Formula  Symmetry  System  Theory  Result
Na6BaBr2Cl6  Fm-3m  -  ML-r²SCAN  r2SCAN gap without the coupling 5.59 eV
orthorhombic LaVO3  -  -  ML-r²SCAN  density 6.47 g/cm³
film of Pd(100) [Fm-3m] on FeRh(100) [Pm-3m], fit 3  -  -  ML-r2SCAN+rVV10  shortest distance across 2.52 Å
Mg2NCl  R-3m  (01-15) slab, from the bulk band edges  ML-r2SCAN+rVV10  electron affinity 1.38 eV
C3H8Br2O6Zn  P2_12_12_1  -  ML-r2SCAN+rVV10  density 2.63 g/cm³
CrO3 (chromium oxide)  Pbcn  -  ML-GW (G0W0 from r2SCAN)  estimated least direct gap with spin-orbit coupling 3.74 eV
intermetallic InGa3Co2Ru6  Cmm2  -  ML-r²SCAN  interband ε2 (1.5 eV) 33.1
V6WBe5  Cmmm  -  ML-r²SCAN  spin polarisation at Fermi level -4 %